Crystal & Symmetry & Theory & Elastic constant (C12) [GPa] \\
\hline
Y4PtZn2Al & R-3m & ML-r²SCAN & 55 \\
CoIn$_6$Sr & P4/mmm & ML-r²SCAN & 32 \\
Zr3Se2S2 & C2/m & ML-r²SCAN & 44 \\
HfPSbZr & P$\bar{3}$m1 & ML-r²SCAN & 77 \\
Cs2LiGdCl6 & Fm-3m & ML-r2SCAN+rVV10 & 15 \\
InRhSn & Fmmm & ML-r²SCAN & 83 \\
ScPd2Cu2 & C2/m & ML-r²SCAN & 130 \\
ZrPd2Zn3 & P6/mmm & ML-r²SCAN & 108 \\
GeMnS$_4$Zr & Imma & ML-r²SCAN & 38 \\
Ca$_8$Cs$_3$Ir$_2$Sr$_4$ & P3 & ML-r²SCAN & 6 \\
Mg$_5$Pd$_6$Zn & Immm & ML-r²SCAN & 96 \\
CrSi$_3$Zr$_4$ & I4/mcm & ML-r²SCAN & 92 \\
NiPt3 & I4/mmm & ML-r²SCAN & 211 \\
Rb2TiV4O13 & P-1 & ML-r²SCAN & 22 \\
Ca$_3$K$_9$MgNa$_3$O$_{10}$ & Cm & ML-r2SCAN+U+rVV10 & 29 \\
Y2Zn15Co2Pd4 & C2/c & ML-r²SCAN & 81 \\